Surrogate-model predictions

Formula  Method  Remark  Result
Im-3m W(110) on P4/mbm RbAlF4(100)  ML-predicted r2SCAN+rVV10  this method failed a lab check: work of separation  separation work 0.55 J m⁻²
V(110) on TaSi2(11−21) (C40 structure)  ML-predicted r2SCAN+rVV10  this method has passed no lab check, and failed one on pairs that react  ideal work of separation (W_sep) 4.7 J m⁻²
R-3 ZnPtF6(01-12) on P21/c Bi2O3(010)  ML-predicted r2SCAN+rVV10  -  separation work 0.37 J m⁻²
tetragonal TiAl(001) grown on orthorhombic Ta₅B₆(010)  ML-predicted r2SCAN+rVV10  -  separation work 5.95 J m⁻²
I4/mmm NbGa3(101) on Fd-3m C(111)  ML-predicted r2SCAN+rVV10  this method failed a lab check: work of separation  separation work 4.33 J m⁻²
cubic ThGe(100) grown on cubic Co(100)  ML-predicted r2SCAN+rVV10  -  separation work 3.11 J m⁻²
cubic Sc₃InN(111) grown on 6H SiC(0001)B  ML-predicted r2SCAN+rVV10  this method failed a lab check: work of separation  separation work 4.56 J m⁻²
Zr(0001)–ZrC(001) interface  ML-predicted r2SCAN+rVV10  this method has passed no lab check, and failed one on pairs that react  ideal work of separation (W_sep) 3.04 J m⁻²
hexagonal La(0001) grown on orthorhombic Al₂TiO₅(010)  ML-predicted r2SCAN+rVV10  this method failed a lab check: work of separation  separation work 1.63 J m⁻²
orthorhombic InS(010) grown on orthorhombic HfGeTe₄(010)  ML-predicted r2SCAN+rVV10  -  separation work 0.29 J m⁻²
tetragonal HfH₂(101) grown on orthorhombic Cs₂S₃(110)  ML-predicted r2SCAN+rVV10  this method failed a lab check: work of separation  separation work 0.37 J m⁻²
tetragonal IrO₂(101) grown on SiC(100) (F4̄3m)  ML-predicted r2SCAN+rVV10  this method failed a lab check: work of separation  separation work 5.38 J m⁻²